# Output of a DFT surrogate for possibly hypothetical materials (not calculations)

| Compound | Space group | Theory | Largest harvesting figure [GPa] |
|---|---|---|---|
| CdAsP | I212121, no. 24 | ML-DFT-r2SCAN | 0.7 |